ML-r2SCAN predicts that La2O2Se (P63/mmc) has a DOS effective mass m_d* of the conduction band of 1.45 m_e.
ML-r2SCAN predicts that CsRb3Mg2Ge2 (Pm, No. 6) has a splitting between the lowest and second-lowest conduction bands of 0.42 eV.
ML-r2SCAN + SOC gives Ca2HfB4PtN6O6 (R-3) a spin-splitting energy ΔE (VB) of 0.00 meV.
ML-r2SCAN predicts that NaInSe2 (R-3m, No. 166) has a predicted minimum direct band gap with spin-orbit coupling of 1.70 eV.